Approximate values from a learned model for materials that may not exist

Calculations on YRu$_{2}$Ga$_{2}$ in P1, triclinic with ML-r2SCAN yield an imaginary relative permittivity (2nk) at 633 nm of 23.1. With ML-r2SCAN, we obtain for Cu2Zn2Ga in P-3m1 an imaginary relative permittivity (2nk) at 633 nm of 22.2.